SrTiO3(100) [Pm-3m] on top of Al2O3(01-12) [R-3c] was studied in ML-r2SCAN+rVV10 (remark: this method failed a lab check), where its work of separation equals 2.24 J/m².
Within ML-r2SCAN+rVV10, TiSb2(101) [I4/mcm] on top of Cu2CdSiTe4(110) [I-42m] (remark: this method failed a lab check) is found to have a work of separation of 0.87 J/m².
Within ML-r2SCAN+rVV10, ZnSnO3(11-20) [R3c] on top of SiSe2(100) [Ibam] (remark: this method failed a lab check) is found to have a work of separation of 0.36 J/m².
Within ML-r2SCAN+rVV10, CdZnTe2(100) [P-4m2] [zincblende (110)] on top of CaTiO3(100) [P4mm] (remark: this method failed a lab check) is found to have a work of separation of 0.42 J/m².